Machine-learning estimates, not calculations

Task: estimate the ML-r2SCAN+rVV10 result for Mo3Si(110) (Pm-3n) on an YNi2(110) (Fd-3m) substrate.
Answer: work per unit area to separate the interface into two free surfaces 5.2 J m-2

Q: What does ML-r2SCAN+rVV10 give for LaSe(100) (Fm-3m) on an YbHg(110) (Pm-3m) substrate?
A: The work per unit area to separate the interface into two free surfaces is 1.2 J m-2.

Task: estimate the ML-r2SCAN+rVV10 result for BaMoO4(101) (I41/a) on a Cu2ZnSnS4(001) (I-4) substrate.
Answer: work per unit area to separate the interface into two free surfaces 0.6 J m-2

Q: What does ML-r2SCAN+rVV10 give for PbI2(0001) (P63mc) [4H polytype] on a GaSe(0001) (P-6m2) substrate?
A: The work per unit area to separate the interface into two free surfaces is 0.2 J m-2.

Q: What does ML-r2SCAN+rVV10 give for Nb6C5(11-1) (C2/m) on a NaN3(01-12) (R-3m) substrate (remark: this method failed a lab check: work of separation)?
A: The work per unit area to separate the interface into two free surfaces is 1.2 J m-2.

Q: What does ML-r2SCAN+rVV10 give for Pnma Cr3C2(001) on Fm-3m NbC(100)?
A: The work per unit area to separate the interface into two free surfaces is 3.5 J m-2.

Q: What does ML-r2SCAN+rVV10 give for Cmc21 Sr2Nb2O7(010) on F-43m GaP(100)?
A: The work per unit area to separate the interface into two free surfaces is 0.6 J m-2.

Task: estimate the ML-r2SCAN+rVV10 result for Co(100) (Fm-3m) on a K2S3(100) (Cmc21) substrate (remark: this method failed a lab check: work of separation).
Answer: work per unit area to separate the interface into two free surfaces 1.9 J m-2

Q: What does ML-r2SCAN+rVV10 give for IrGe4(10-11) (P3121) on a ScPtSb(100) (F-43m) substrate (remark: this method failed a lab check: work of separation)?
A: The work per unit area to separate the interface into two free surfaces is 1.7 J m-2.

Q: What does ML-r2SCAN+rVV10 give for Hf2Si(211) (I4/mcm) on an Ag2F(10-10) (P-3m1) substrate?
A: The work per unit area to separate the interface into two free surfaces is 3.2 J m-2.

Task: estimate the ML-r2SCAN+rVV10 result for MoSi2(001) (I4/mmm) on a Mo2GaC(10-10) (P63/mmc) substrate.
Answer: work per unit area to separate the interface into two free surfaces 2.8 J m-2

Task: estimate the ML-r2SCAN+rVV10 result for I4/mmm TiAl3(112) on Pnma Ir2Si(010).
Answer: work per unit area to separate the interface into two free surfaces 4.5 J m-2

Task: estimate the ML-r2SCAN+rVV10 result for LiCl(100) (Fm-3m) on a ZrO2(001) (P42/nmc) substrate.
Answer: work per unit area to separate the interface into two free surfaces 1.1 J m-2

Q: What does ML-r2SCAN+rVV10 give for GaP(100) (F-43m) on a SrCN2(01-12) (R-3m) substrate?
A: The work per unit area to separate the interface into two free surfaces is 0.9 J m-2.

Q: What does ML-r2SCAN+rVV10 give for Ni(111) (Fm-3m) on a ScGe2(010) (Cmcm) substrate?
A: The work per unit area to separate the interface into two free surfaces is 3.7 J m-2.

Task: estimate the ML-r2SCAN+rVV10 result for Pnma Nb2C(100) on Immm LiC(112) (remark: this method failed a lab check: work of separation).
Answer: work per unit area to separate the interface into two free surfaces 2 J m-2

Q: What does ML-r2SCAN+rVV10 give for Ru(10-11) (P63/mmc) on a Nb3Pt(100) (Pm-3n) substrate?
A: The work per unit area to separate the interface into two free surfaces is 5.6 J m-2.

Task: estimate the ML-r2SCAN+rVV10 result for LaCd(111) (Pm-3m) on a VRh3(110) (Pm-3m) substrate.
Answer: work per unit area to separate the interface into two free surfaces 4 J m-2

Task: estimate the ML-r2SCAN+rVV10 result for PtIn2(111) (Fm-3m) on a ThNi2(0001) (P6/mmm) substrate.
Answer: work per unit area to separate the interface into two free surfaces 2.6 J m-2

Task: estimate the ML-r2SCAN+rVV10 result for Bi(0001) (R-3m) on a BaO(100) (Fm-3m) substrate (remark: this method failed a lab check: work of separation).
Answer: work per unit area to separate the interface into two free surfaces 0.4 J m-2

Task: estimate the ML-r2SCAN+rVV10 result for Fm-3m Pt(111) on Pm-3m TmIn3(111).
Answer: work per unit area to separate the interface into two free surfaces 3.7 J m-2

Q: What does ML-r2SCAN+rVV10 give for Cu(111) (Fm-3m) on a MgCN2(01-12) (R-3m) substrate (remark: this method failed a lab check: work of separation)?
A: The work per unit area to separate the interface into two free surfaces is 0.6 J m-2.

Q: What does ML-r2SCAN+rVV10 give for Fm-3m HoTe(100) on I4/mmm Pt2Si(100)?
A: The work per unit area to separate the interface into two free surfaces is 2 J m-2.

Q: What does ML-r2SCAN+rVV10 give for Ti3InN(100) (Pm-3m) on a NbAs(103) (I41md) substrate?
A: The work per unit area to separate the interface into two free surfaces is 2.9 J m-2.

Task: estimate the ML-r2SCAN+rVV10 result for SrAgP(0001) (P63/mmc) on a Bi2Te2S(0001) (R-3m) substrate.
Answer: work per unit area to separate the interface into two free surfaces 0.9 J m-2

Q: What does ML-r2SCAN+rVV10 give for Mo2C(111) (Pbcn) on a Pd(111) (Fm-3m) substrate?
A: The work per unit area to separate the interface into two free surfaces is 4.2 J m-2.

Task: estimate the ML-r2SCAN+rVV10 result for C2/c Y2SiO5(11-1) on Pnma SrCaSi(001).
Answer: work per unit area to separate the interface into two free surfaces 1.2 J m-2

Task: estimate the ML-r2SCAN+rVV10 result for P21/c MoO2(10-1) on Fdd2 PtF4(010) (remark: this method failed a lab check: work of separation).
Answer: work per unit area to separate the interface into two free surfaces 1.1 J m-2

Task: estimate the ML-r2SCAN+rVV10 result for Nb3Al2C(100) (P4132) on an Y2Ti2O7(100) (Fd-3m) substrate (remark: this method failed a lab check: work of separation).
Answer: work per unit area to separate the interface into two free surfaces 2.2 J m-2

Q: What does ML-r2SCAN+rVV10 give for TmAu(110) (Pm-3m) on a TaIr3(111) (Pm-3m) substrate?
A: The work per unit area to separate the interface into two free surfaces is 3.7 J m-2.

Task: estimate the ML-r2SCAN+rVV10 result for InPO4(010) (Cmcm) on a Ca2SiO4(100) (Pnma) substrate.
Answer: work per unit area to separate the interface into two free surfaces 0.8 J m-2

Q: What does ML-r2SCAN+rVV10 give for I4/mcm Ta5Si3(211) on Pm-3n Mo3Si(100)?
A: The work per unit area to separate the interface into two free surfaces is 4.5 J m-2.